Learned estimates of DFT results for possibly hypothetical materials:

With ML-r2SCAN+rVV10 with HSE06 band edges, we obtain for ScB₁₂(110)/MgTa₂O₆(100) (remark: this method failed a lab check) an n-type Schottky barrier height of 0.65 eV.
Calculations on Pd₅B₂(201)/La₂Si₂O₇(011) with ML-r2SCAN+rVV10 with HSE06 band edges (remark: this method failed a lab check) yield an n-type Schottky barrier height of 4.17 eV.
Calculations on Hf₃Si₂(110)/CaZrO₃(010) with ML-r2SCAN+rVV10 with HSE06 band edges (remark: this method failed a lab check) yield an n-type Schottky barrier height of 1.31 eV.
With ML-r2SCAN+rVV10 with HSE06 band edges, we obtain for Bi₂Ir₂O₇(111)/Ba₃As₂O₈(0001) (remark: this method failed a lab check) an n-type Schottky barrier height of 2.37 eV.